Neural-network predictions

[ML-r2SCAN+rVV10 with HSE06 band edges] ZnCuAgSiTe4 in #82, point defect Al_Cu, in the growth limit that most favours this defect (remark: further charges may be stable): ΔHf (EF = E_VBM + Eg/2) = 1.7 eV
[ML-HSE06] Cr2GdNaO8 in #119: electronic part of the relative permittivity (εel) = 3.5
[ML-r2SCAN, quasi-harmonic to first order] AgPd3Sr4 in #25: mean linear thermal expansion coefficient at 300 K from r2SCAN = 16 ×10⁻⁶ K⁻¹
[ML-r²SCAN] RuWV14(221) surface in #65: surface energy γ = 2.9 J/m^2
[ML-r2SCAN with HSE06's shift] Bi2O3-doped TiO2 glass (13 mol% Bi2O3) (remark: a learned potential made the glass; this method failed a lab check): predicted Tauc optical gap = 3.7 eV
[ML-r2SCAN with HSE06 band edges] Y2(CN2)3 in R-3c, substitutional Mn impurity at the Y site (remark: further charges may be stable): (+/0) level relative to the valence band maximum = 1.3 eV
[ML-r2SCAN+rVV10] bilayer Nb2TeCl2 (remark: this method failed a lab check): work of separation = 0.28 J/m^2
[ML-HSE06 with spin-orbit coupling where it matters, averaged at 300 K, over all directions] Mg4SiTe3Os2S4 in P21: direction-averaged hole mass from HSE06 = 0.9 m_e
[ML-r2SCAN with HSE06 band edges] HfRh3 on diamond(001) (remark: this method failed a lab check): n-SBH = 4.3 eV
[ML-r²SCAN] Pt3Si in #62, neutral point defect V_Pt, Pt-rich chemical potentials: formation enthalpy = 0.6 eV
[ML-r2SCAN with HSE06 band edges] Ga2Ca3P4 in #15, point defect Ga_Ca (remark: further charges may be stable): (0/-) level relative to the valence band maximum = 0.6 eV
[ML-G0W0 with spin-orbit coupling] TiZnLi2O4 in #121: predicted band gap = 6.4 eV
[ML-r2SCAN+rVV10] RuP2(101) [Pnnm] on top of CrCl3(0001) [R-3] (remark: this method failed a lab check): work of separation = 0.4 J/m^2
[ML-r²SCAN] FeCo2Sn4Ge2C in Pnma: bulk modulus = 103 GPa
[ML-r2SCAN+rVV10] mercury thioindate (HgIn2S4) in #82, (101) face: surface energy γ = 0.6 J/m^2
[ML-r2SCAN with HSE06's shift] amorphous Al52Cr48 oxynitride with 88% N (remark: a learned potential made the glass; this method failed a lab check): predicted Tauc optical gap = 2.9 eV
[ML-r²SCAN] La in Pt at 550 K: grain boundary segregation free energy = -1.4 eV
[ML-r2SCAN+rVV10 with HSE06 band edges] HoAs(100) [Fm-3m] contact to ZnSnAs2(110) [I-42d] (remark: this method failed a lab check; 4f levels left out): n-SBH = 0.2 eV
[an ML model of a dielectric-dependent hybrid + SOC] Ba0.5Pb0.5Sn0.5Ti0.5O3/SrZrO3 on KTaO3(001) (remark: this method failed a lab check): VBO (Ba0.5Pb0.5Sn0.5Ti0.5O3 − SrZrO3) = 0.9 eV
[an ML model of a dielectric-dependent hybrid + SOC] SrZrO3/SrZrxSn1−xO3 (x = 0.25) interface (substrate: LaScO3(001)) (remark: this method failed a lab check): VBO (SrZrO3 − SrZr0.25Sn0.75O3) = 0.1 eV
[ML-r2SCAN with HSE06 band edges] Ba5SrO6 in C2/m, La on Sr's site, in the growth that favours it most (remark: further charges may be stable): ΔHf (EF = E_VBM + Eg/2) = -2.0 eV
[ML-r2SCAN+rVV10 with HSE06 band edges] InGeTe3 in R-3, N on Te's site, in the growth that favours it most (remark: further charges may be stable): ΔHf (EF = E_VBM + Eg/2) = 3.3 eV
[ML-r²SCAN] glassy Co73Hf14W13 (remark: a learned potential made the glass): formation energy = 0.1 eV/atom
[an ML model of the study of adsorption in HSE06+D4 (starting from r2SCAN's structures)] Mo2GaTi2C2(210) surface in #75: energy of adsorption of chlorine from D4-corrected HSE06 = -2.5 eV
[ML-r2SCAN+rVV10] Si0.47C0.18H0.35 glass (2.250 g/cm3) (remark: a learned potential made the glass): formation energy = 0.1 eV/atom
[ML-r²SCAN] Rb4NpO5 in I4, (112) surface: surface energy γ = 0.4 J/m^2
[ML-r2SCAN+rVV10] bilayer Nb3WSe8 (remark: this method failed a lab check): work of separation = 0.37 J/m^2
[ML-HSE06 + SOC] InxGa1−xAs (x = 0.25)/In0.5625Ga0.4375As0.5Sb0.5 interface (substrate: AlAs0.4375Sb0.5625(110)) (remark: this method failed a lab check): CBO (In0.5625Ga0.4375As0.5Sb0.5 − In0.25Ga0.75As) = 0.4 eV
[ML-r²SCAN] CaBaNi4 in F-43m: predicted band gap = 0.0 eV
[ML-r²SCAN] CrMn2Ge3(110) surface in #65: WF = 4.4 eV
[ML-r2SCAN+rVV10 with HSE06 band edges] Mo(110) on K-ended KMgF3(001) (cubic perovskite structure): n-SBH = 5.2 eV
[ML-r2SCAN+U] W7Al8NiO32 in #5: bulk modulus = 244 GPa